hexagonal Ti₂AlC(0001) on orthorhombic Al₂TiO₅(010) was studied in ML-r2SCAN+rVV10 with HSE06 band edges (remark: this method failed a lab check), where its φBn equals 0.50 eV.
hexagonal Re(101̄0) on fergusonite PrNbO₄(010) was studied in ML-r2SCAN+rVV10 with HSE06 band edges (remark: this method failed a lab check; 4f levels left out), where its φBn equals 0.86 eV.
rhombohedral Bi(011̄2) on hexagonal MgTe(101̄0) was studied in ML-r2SCAN+rVV10 with HSE06 band edges (remark: this method failed a lab check), where its φBn equals 1.77 eV.
tetragonal CuAl₂(110) on cubic BaS(100) was studied in ML-r2SCAN+rVV10 with HSE06 band edges (remark: this method failed a lab check), where its φBn equals 0.53 eV.
Within ML-r2SCAN+rVV10 with HSE06 band edges, hexagonal Ru(101̄0) on orthorhombic Ba₅Sb₄(001) (remark: this method failed a lab check) is found to have a φBn of 0.21 eV.
Within ML-r2SCAN+rVV10 with HSE06 band edges, I4/mmm In(101) on Pnma MoO3(100) (remark: this method failed a lab check) is found to have a φBn of 0.28 eV.
tetragonal Ni₃P(110) on GaN(0001) (P6₃/mmc) was studied in ML-r2SCAN+rVV10 with HSE06 band edges (remark: this method failed a lab check), where its φBn equals 1.25 eV.
orthorhombic ZrGe₂(010) on cubic InP(111)A, fit 3 was studied in ML-r2SCAN+rVV10 with HSE06 band edges (remark: this method failed a lab check), where its φBn equals 0.52 eV.
tetragonal WSi₂(001) on P-AuBr(001) was studied in ML-r2SCAN+rVV10 with HSE06 band edges (remark: this method failed a lab check), where its φBn equals 1.56 eV.
monoclinic TaAs₂(201̄) on cubic KTaO₃(110) was studied in ML-r2SCAN+rVV10 with HSE06 band edges (remark: this method failed a lab check), where its φBn equals -0.14 eV.
Within ML-r2SCAN+rVV10 with HSE06 band edges, cubic VH₂(110) on rhombohedral Ba₂BiSbO₆(101̄4), fit 2 (remark: this method failed a lab check) is found to have a φBn of 0.84 eV.
Within ML-r2SCAN+rVV10 with HSE06 band edges, P63/mcm Nb5N6(10-12) on P63mc AlN(10-10) (remark: this method failed a lab check) is found to have a φBn of 2.58 eV.
Within ML-r2SCAN+rVV10 with HSE06 band edges, bcc Cr(100) on orthorhombic SrV₂O₆(001) (remark: this method failed a lab check) is found to have a φBn of 0.64 eV.
Within ML-r2SCAN+rVV10 with HSE06 band edges, trigonal NiTe₂(0001) on zircon-type TaBO₄(110) (remark: this method failed a lab check) is found to have a φBn of 0.81 eV.
Within ML-r2SCAN+rVV10 with HSE06 band edges, tetragonal TiGa₃(112) on rhombohedral MgPdF₆(213̄2̄) (remark: this method failed a lab check) is found to have a φBn of 0.76 eV.
P-31c Ti3O(10-11) on I4/mmm Ca4Bi2O(001) was studied in ML-r2SCAN+rVV10 with HSE06 band edges (remark: this method failed a lab check), where its φBn equals 0.33 eV.
hexagonal NbAu₂(101̄0) on cubic AlP(110) was studied in ML-r2SCAN+rVV10 with HSE06 band edges (remark: this method failed a lab check), where its φBn equals 0.76 eV.
Within ML-r2SCAN+rVV10 with HSE06 band edges, cubic VN(100) on enargite Cu₃AsS₄(010) (remark: this method failed a lab check) is found to have a φBn of 0.32 eV.
Within ML-r2SCAN+rVV10 with HSE06 band edges, P42/mnm MoO2(100) on Fd-3m C(110) (remark: this method failed a lab check) is found to have a φBn of 3.95 eV.
β-Ta₂N(0001) on SiO₂(100) (I4̄2d) was studied in ML-r2SCAN+rVV10 with HSE06 band edges (remark: this method failed a lab check), where its φBn equals 2.91 eV.
Within ML-r2SCAN+rVV10 with HSE06 band edges, Fm-3m VH2(111) on Pbca ZnAs(010) (remark: this method failed a lab check) is found to have a φBn of 0.65 eV.
I4/mcm Zr2Ni(110) on R-3 ZnPtF6(01-12) was studied in ML-r2SCAN+rVV10 with HSE06 band edges (remark: this method failed a lab check), where its φBn equals 1.03 eV.
Within ML-r2SCAN+rVV10 with HSE06 band edges, cubic Nb₃Sn(110) on zinc-blende ZnTe(111)B, fit 3 (remark: this method failed a lab check) is found to have a φBn of 1.25 eV.
D022 NbGa₃(001) on rhombohedral CuAlO₂(011̄2) was studied in ML-r2SCAN+rVV10 with HSE06 band edges (remark: this method failed a lab check), where its φBn equals 1.51 eV.